Formula  Space group  Functional  Energy spacing of the two uppermost valence bands [eV]
Al2 Ca3 P4  Pnnm, no. 58  ML-r²SCAN  0.03
Tl6MnCl8  Fm-3m  ML-r2SCAN+rVV10  0.09
ordered Rb₀.₂₅Li₀.₂₅Na₀.₅Cl  P2/m, no. 10  ML-r2SCAN+rVV10  0.01
ordered Rb₀.₂₅K₀.₂₅Li₀.₅I  P2/m, no. 10  ML-r2SCAN+rVV10  0.03
C2 Lu1 O6 Rb1  C2/c, no. 15  ML-r²SCAN  0.04
Ag1 Bi2 Sc1 Se5  Cmc2₁, no. 36  ML-r2SCAN+rVV10  0.15
Ge1 Rb3 Te3  C2/m, no. 12  ML-r2SCAN+rVV10  0.05
K2 Se4 Sn1 Zn1  I4̄2m, no. 121  ML-r2SCAN+rVV10  0.00
Sr3TaF11  P21/c  ML-r2SCAN+rVV10  0.00
Ba2 F8 Hg1 Te1  Pmmm, no. 47  ML-r²SCAN  1.61
Li2Na3P3O10  C2/c  ML-r²SCAN  0.00
B3 Ba11 F13 Hf2 O14  Pbcm, no. 57  ML-r2SCAN+rVV10  0.00
Cl3 F1 K2 Zn1  Amm2, no. 38  ML-r2SCAN+rVV10  0.08
Be1 F8 Ga1 Hg1 Tl2  P42₁2, no. 90  ML-r²SCAN  0.02
Ag1 Cl5 Cs1 Y1  C2/c, no. 15  ML-r2SCAN+rVV10  0.02
Ce1 Cl5 Cs1  C2/c, no. 15  ML-r2SCAN+rVV10  0.01